ML-r²SCAN+rVV10 predicts that amorphous Zr0.74Ti0.26O2 (remark: a learned potential made the glass) has a Young's modulus of 137 GPa.
ML-r2SCAN predicts that TiS on InGaP2(001) has an interfacial energy σ of 0.62 J m-2.
ML-r²SCAN with HSE06 band edges gives α-Ga2O3(0001) with a ScNiGa2 overlayer (remark: this method failed a lab check) a Schottky barrier to the conduction band of 0.05 eV.
ML-r²SCAN+rVV10 with HSE06 band edges predicts that a film of Fm-3m Cu(110) on Fm-3m ThO2(110) (remark: this method failed a lab check) has a Schottky barrier to the conduction band of 2.33 eV.
ML-r²SCAN with HSE06 band edges predicts that α-Ga2O3(0001) with a HfPd3 overlayer (remark: this method failed a lab check) has a Schottky barrier to the conduction band of 0.69 eV.
ML-PBEsol + spin-orbit coupling predicts that La2ZnPt (space group No. 143) has an electron-phonon resistivity at 300 K of 157 μΩ-cm.
ML-r²SCAN+rVV10 gives TlGaAs2 (space group I-42d) a formation energy of -0.17 eV atom⁻¹.
ML-r²SCAN+rVV10 gives P4/mmm TiAlN2(001) [rock salt (100)] on Fm-3m ScSb(100) (remark: this method failed a lab check) an interface separation energy of 1.38 J m-2.
ML-r2SCAN predicts that Y4CoGe8 (210) (space group No. 25) has a surface energy γ of 1.04 J m-2.
ML-HSE06 + spin-orbit coupling gives the junction between ZnSe and InAsP (37.5% P) (substrate: In0.27Ga0.73As(001)) (remark: this method failed a lab check) a CBO (InAs0.625P0.375 − ZnSe) of -0.60 eV.
ML-r²SCAN+rVV10 gives ML SnS on a Cd(10-10) electrode a work of adhesion W_adh for rigid separation of 0.52 J m-2.
ML-r²SCAN+rVV10 with HSE06 band edges gives a La_K center in Cs4KNaSb2 (space group No. 187) (at the defect's most favorable μ limit) (remark: further charges may be stable) a defect formation energy with E_F halfway between the VBM and CBM of 0.19 eV.